Surrogate-model predictions

formula; theory; remark; result
Pm-3m YPd3(100)/Fd-3m LuRh2(110); surrogate r2SCAN+rVV10; -; separation work 3.7 J m-2
Fm-3m ThSe(100) on Fm-3m ScN(100); surrogate r2SCAN+rVV10; this method failed a lab check: work of separation; separation work 0.7 J m-2
Fd-3m LaNi2(100)/Pnnm PtGe2(010); surrogate r2SCAN+rVV10; -; separation work 2.8 J m-2
Pm-3m BaNbO3(111)/R-3 Ba2BiSbO6(10-11); surrogate r2SCAN+rVV10; this method failed a lab check: work of separation; separation work 2.2 J m-2
Im-3m Ta(111)/Pm-3m FeCo(110); surrogate r2SCAN+rVV10; -; separation work 4.3 J m-2
I4/mcm Ni2B(101) on P6/mmm TiB2(10-12); surrogate r2SCAN+rVV10; -; separation work 4.5 J m-2
Fm-3m Ca(111)/Pm-3n V3Sb(100); surrogate r2SCAN+rVV10; -; separation work 1.9 J m-2
Zn(0001) on Si3N4(10−10) (β-silicon nitride structure); surrogate r2SCAN+rVV10; this method failed its lab check; ideal work of separation (W_sep) 1 J m-2
I4/mmm Pa(101) on Pm-3m FeRh(110); surrogate r2SCAN+rVV10; -; separation work 4.1 J m-2
Pnma La2TiO5(001)/I41/a SrWO4(001); surrogate r2SCAN+rVV10; -; separation work 1.2 J m-2
K(110) on a corundum-type Al2O3(01−12) substrate; surrogate r2SCAN+rVV10; this method failed a lab check: a work of adhesion's change between two substrates; ideal work of separation (W_sep) 0.5 J m-2
I4/m Nb5Se4(110)/Pnma AlO2H(100); surrogate r2SCAN+rVV10; this method failed a lab check: work of separation; separation work 0.4 J m-2
Cmcm YSi(010) on Cmcm YGe3(001); surrogate r2SCAN+rVV10; -; separation work 1.8 J m-2
P63/mmc Mo2GaC(0001) on I4/mmm Ca4P2O(001); surrogate r2SCAN+rVV10; this method failed a lab check: work of separation; separation work 2 J m-2
Cr(110) on Sn-ended Ti2SnC(0001) (211 MAX structure); surrogate r2SCAN+rVV10; this method has passed no lab check, and failed one on pairs that react; ideal work of separation (W_sep) 3.1 J m-2
Rh(001) on a Mo2C(111) substrate; surrogate r2SCAN+rVV10; this method has passed no lab check, and failed one on pairs that react; ideal work of separation (W_sep) 4.5 J m-2